# Approximate values from a learned model for materials that may not exist (not first-principles results)

When amorphous Ga15Si33Sb25Te27 (at.%) is calculated with ML-r²SCAN+D3 (remark: a learned potential made the glass), the formation energy is -0.03 eV/atom. We ran ML-r²SCAN+D3 on amorphous Si16As24Te24Se31S5 (at.%) (remark: a learned potential made the glass) and found that its formation energy is -0.12 eV/atom. We ran ML-r²SCAN+D3 on amorphous Al8As18Te71Se3 (at.%) (remark: a learned potential made the glass) and found that its formation energy is 0.02 eV/atom. When amorphous Ge9Si11Te71S9 is calculated with ML-r²SCAN+D3 (remark: a learned potential made the glass), the formation energy is -0.01 eV/atom. We ran ML-r²SCAN on amorphous Si0.98Sc0.02O1.123N0.578 (remark: a learned potential made the glass) and found that its formation energy is -2.18 eV/atom. We ran ML-r²SCAN+D3 on amorphous Ge15As26Te48Se11 (at.%) (remark: a learned potential made the glass) and found that its formation energy is 0.07 eV/atom. We ran ML-r²SCAN+D3 on amorphous Ga26As21Sb21Se32 (at.%) (remark: a learned potential made the glass) and found that its formation energy is -0.25 eV/atom. When amorphous Ga6As30Te5Se59 (at.%) is calculated with ML-r²SCAN+D3 (remark: a learned potential made the glass), the formation energy is -0.09 eV/atom. We ran ML-r²SCAN+D3 on amorphous Ge20Sb16Se64 (at.%) (remark: a learned potential made the glass) and found that its formation energy is -0.19 eV/atom. When amorphous Si0.52Al0.29Y0.19O0.936N0.55 is calculated with ML-r²SCAN (remark: a learned potential made the glass), the formation energy is -2.40 eV/atom. When amorphous Ge32Sb22Te42Se4 is calculated with ML-r²SCAN+D3 (remark: a learned potential made the glass), the formation energy is 0.04 eV/atom. When amorphous Si0.52Y0.25La0.23O0.917N0.562 is calculated with ML-r²SCAN (remark: a learned potential made the glass), the formation energy is -2.60 eV/atom. When amorphous La0.52Si0.48O1.445N0.197 is calculated with ML-r²SCAN (remark: a learned potential made the glass), the formation energy is -3.15 eV/atom. When amorphous (Al2O3)0.509(Ta2O5)0.309(SiO2)0.182 is calculated with ML-r²SCAN (remark: a learned potential made the glass), the formation energy is -3.03 eV/atom. We ran ML-r²SCAN+D3 on amorphous Ge9Si12Te33S46 (at.%) (remark: a learned potential made the glass) and found that its formation energy is -0.24 eV/atom. When amorphous Te73Sc27 oxide is calculated with ML-r²SCAN (remark: a learned potential made the glass), the formation energy is -1.90 eV/atom. We ran ML-r²SCAN+D3 on amorphous As19Sb17Se64 (at.%) (remark: a learned potential made the glass) and found that its formation energy is -0.07 eV/atom. We ran ML-r²SCAN+D3 on amorphous Ga17Sb15S68 (at.%) (remark: a learned potential made the glass) and found that its formation energy is -0.32 eV/atom. When amorphous Si0.91Y0.09O1.039N0.61 is calculated with ML-r²SCAN (remark: a learned potential made the glass), the formation energy is -2.19 eV/atom. When amorphous Si20Te69Se11 (at.%) is calculated with ML-r²SCAN+D3 (remark: a learned potential made the glass), the formation energy is 0.01 eV/atom. When amorphous Se oxynitride with 23% N is calculated with ML-r²SCAN (remark: a learned potential made the glass), the formation energy is -1.17 eV/atom. When amorphous As52La26Sc22 oxynitride with 27% N is calculated with ML-r²SCAN (remark: a learned potential made the glass), the formation energy is -2.30 eV/atom. When amorphous Y65Si21Sc14 oxide is calculated with ML-r²SCAN (remark: a learned potential made the glass), the formation energy is -3.47 eV/atom. We ran ML-r²SCAN on amorphous Ca0.64Al0.36O0.653N0.351 (remark: a learned potential made the glass) and found that its formation energy is -2.31 eV/atom. We ran ML-r²SCAN+D3 on amorphous Ge4Si21Te55S20 (at.%) (remark: a learned potential made the glass) and found that its formation energy is -0.15 eV/atom. When amorphous Ta42Sc42S16 oxide is calculated with ML-r²SCAN (remark: a learned potential made the glass), the formation energy is -3.08 eV/atom. When amorphous As29Ga18Se53 is calculated with ML-r²SCAN+D3 (remark: a learned potential made the glass), the formation energy is -0.25 eV/atom. We ran ML-r²SCAN on amorphous (Al2O3)0.472(MgO)0.374(La2O3)0.154 (remark: a learned potential made the glass) and found that its formation energy is -3.19 eV/atom. We ran ML-r²SCAN on amorphous Si0.51Sr0.42Sc0.07O0.906N0.426 (remark: a learned potential made the glass) and found that its formation energy is -2.54 eV/atom. When non-crystalline Ge–Sr–O (30.1 at.% Ge, 4.9 at.% Sr and 65 at.% O) is calculated with ML-r²SCAN (remark: a learned potential made the glass), the formation energy is -2.23 eV/atom. When amorphous (TiO2)0.47(SrO)0.28(SiO2)0.25 is calculated with ML-r²SCAN (remark: a learned potential made the glass), the formation energy is -3.14 eV/atom. We ran ML-r²SCAN+D3 on amorphous Ge32Se25S43 (at.%) (remark: a learned potential made the glass) and found that its formation energy is -0.23 eV/atom.